Surrogate-model predictions

Q: What does ML-estimated r2SCAN+rVV10 give for Pm-3m PdCu3(100)/Pnnm PtGe2(010)?
A: The interface separation energy is 2.83 J/m².

Q: What does ML-estimated r2SCAN+rVV10 give for I4/mcm Ta2B(001)/P-6m2 TaN(10-10)?
A: The interface separation energy is 4.32 J/m².

Q: What does ML-estimated r2SCAN+rVV10 give for Fd-3m LiGa(111)/I4/mmm Ca4P2O(001) (remark: this method failed a lab check: work of separation)?
A: The interface separation energy is 0.9 J/m².

Task: estimate the ML-estimated r2SCAN+rVV10 result for Pa-3 PdSb2(110)/F-43m BP(110) (remark: this method failed a lab check: work of separation).
Answer: interface separation energy 1.86 J/m²